These calculated values have been blurred a little, so none is exact

| Crystal | Symmetry | Case | Method | Remark | Result |
|---|---|---|---|---|---|
| ZrSiO4 | I41/amd | +3 state of interstitially diffusing Al, zircon-type | approximate HSE06 | - | migration barrier (along [0 0 1]) 0.13 eV |
| α-Al2O3 | - | F substituting for O paired with Hf on the Al site | approximate HSE06 | - | binding energy of the pair in charge state -2 2.49 eV |
| monoclinic ZrO2 | P21/c | Cl at a site normally held by O next to a single Ge atom replacing Zr | approximate HSE06 | - | neutral complex dissociation energy 2.3 eV |
| wurtzite AlN | - | nearest-neighbor pair of a N vacancy and Zr at an Al site | approximate HSE06 | - | ε(+1/0) − E_V 3.5 eV |
| bixbyite In2O3 | - | one F atom in place of a host O atom with the N-on-O substitution as its nearest neighbour | approximate HSE06 | - | binding energy for F_O(+1) + N_O(+2) → F_O–N_O(+3) -0.26 eV |
| periclase (MgO) | - | B on Mg's site next to Na on Mg's site | approximate HSE06 | - | ε(+1/0) referenced to the valence band edge 0.44 eV |
| wurtzite GaN | P63mc | F at a site normally held by N immediately neighbouring a single Ca atom replacing Ga | approximate HSE06 | - | transition level above valence band (+1/-1) 3.26 eV |
| beta-Ga2O3 | C2/m | first-neighbour pair formed by Ca substituting for Ga and Zr occupying one Ga site | approximate HSE06 | - | energy of the +1/0 transition above the valence band top -0.03 eV |
| monoclinic HfO2 | - | F on the O site next to a Sr atom occupying a Hf site | approximate HSE06 | the host may rearrange around F_O–Sr_Hf(+2); a lower state of F_O–Sr_Hf(+2) may be missing; the host may rearrange around F_O–Sr_Hf(+1) | thermodynamic charge transition level (+2/+1) from the valence band 0.88 eV |
| α-quartz SiO2 | - | As on the Si site next to a F interstitial | approximate HSE06 | - | ε(+1/0) measured down from the conduction band edge 7.95 eV |
| CuAu-I ordered InGaAs2 | P-4m2 | nearest-neighbour pair of substitutional Si on the In site and H at an interstitial site, an ordered alloy | approximate HSE06 | - | binding energy for all-neutral constituents 0.65 eV |
| romarchite (SnO) | - | nearest-neighbor pair of substitutional Ga on the Sn sublattice and Ga substituting for Sn | approximate HSE06 | - | pair binding energy (Ga_Sn(-1) + Ga_Sn(-1) → Ga_Sn–Ga_Sn(-2)) -0.52 eV |
| silicon | - | complex of one S atom in place of a host Si atom and N at an interstitial site at nearest-neighbour separation | approximate HSE06 | - | binding energy in the neutral charge state 2.03 eV |
| HfSiO4 | I41/amd | titanium replacing a hafnium atom paired with the oxygen vacancy | approximate HSE06 | - | binding energy (positive if they attract) (Ti_Hf(-1) + v_O(0) → Ti_Hf–v_O(-1)) 0.06 eV |
| Hf0.5Zr0.5O2 in hafnia's polar orthorhombic form, with Hf and Zr in alternate (001) planes | - | La on Zr's site next to Si on Hf's site | approximate HSE06 | - | neutral complex dissociation energy 0.87 eV |
| SiC | - | diffusing Ti interstitials in the +4 charge state, 3C | approximate r2SCAN | - | kinetic barrier to long-range diffusion (in all three dimensions) 3.5 eV |
| wurtzite ZnO | - | F_O substitutional defect paired with Al at a site normally held by Zn at nearest-neighbour distance | approximate HSE06 | - | binding energy associated with Al_Zn(+1) + F_O(+1) → Al_Zn–F_O(+2) -0.58 eV |
| ZnSe | F-43m | P interstitial carrying total charge +1, zinc-blende | approximate r2SCAN | - | activation energy for migration (in all three dimensions) 0.83 eV |
| YF3 | - | interstitial O [0], orthorhombic | approximate r2SCAN | - | rate-limiting migration barrier (in all three dimensions) 0.66 eV |
| beta-Si3N4 | P63/m | complex of substitutional Si on the N site and substitutional Ti on the Si site at nearest-neighbour separation | approximate HSE06 | - | binding energy for all-neutral constituents 1.77 eV |
| SrTiO3 | I4/mcm | Zn(i) with charge +2, tetragonal | approximate HSE06 | - | kinetic barrier to long-range diffusion (in all three dimensions) 0.83 eV |
| anatase TiO2 | - | Na interstitial with charge +1 | approximate r2SCAN | - | migration enthalpy (in all three dimensions) 0.69 eV |
| InGaZnO4 | P2/m | vacancy of Zn next to a vacancy of Zn, an ordered alloy | approximate HSE06 | v_Zn–v_Zn(-4) may not be converged; v_Zn–v_Zn can rearrange into a lower defect | -3/-4 ionization level above the VBM 1.9 eV |
| Rh | - | W substituting Rh and migrating via a Rh vacancy, fcc | approximate r2SCAN | - | kinetic barrier to long-range diffusion (in all three dimensions) 2.62 eV |